Crystal & Space group & Theory & Bulk modulus B_0 [GPa] \\
\hline
Al1 Au6 Sr1 & R-3m & ML-r2SCAN & 93 \\
Sc3Mo2Ge4 & Pnma & ML-r2SCAN & 134 \\
LiAuSb & P63/mmc & ML-PBEsol & 65 \\
YNiO2 & Amm2 & ML-r2SCAN & 142 \\
Ag1 Rh1 S4 Sn1 & Imma & ML-r2SCAN & 88 \\
C2 K1 O6 Sc1 & R-3 & ML-r2SCAN & 52 \\
ScAlIn4Sb2S6 & P3 & ML-r2SCAN+rVV10 & 35 \\
Mg1 Te5 Zn4 & P3m1 & ML-r2SCAN & 47 \\
Cr2VSi2O12 & Pbcn & ML-r2SCAN & 36 \\
La2 Sb1 Sc1 Te6 & Pnma & ML-r2SCAN+rVV10 & 51 \\
Ni5 Se2 Te1 & I4/mmm & ML-r2SCAN & 32 \\
Cu6 Ga9 Nd1 Sc3 & F-43m & ML-r2SCAN & 101 \\
La2Bi2Po3O12 & Fmm2 & ML-r2SCAN & 79 \\
Sr5Ca10Mg12Ru12 & P3m1 & ML-r2SCAN & 42 \\
Mg1 Pd1 S1 & P-421m & ML-r2SCAN & 89 \\
B2 Ge15 Ir17 Mo8 & Fmmm & ML-r2SCAN & 242 \\
Br3 Cl5 Eu3 & Cmme & ML-r2SCAN+rVV10 & 36 \\
Cr3 In7 Sn7 V13 & Pm-3m & ML-r2SCAN & 88 \\
F2 Pd7 Sn1 & I4/mmm & ML-r2SCAN & 144 \\
Al1 Ba2 S1 Sb1 Se3 & Pc & ML-r2SCAN+rVV10 & 34 \\
Cr2As4Se8O3 & Pnma & ML-r2SCAN+U & 21 \\
Mo5H7AgO2 & P21/c & ML-r2SCAN+rVV10 & 121 \\
C7 Ti3 V4 & R3 & ML-r2SCAN & 292 \\
C16H36Ag2N8O8 & P-1 & ML-r2SCAN+rVV10 & 17 \\